Surrogate-model predictions

I-43m Pd16S7(110) on P63/mmc SrCuAs(10-10) by surrogate r2SCAN+rVV10 (remark: this method failed a lab check: work of separation) → work of separation 1.8 J/m²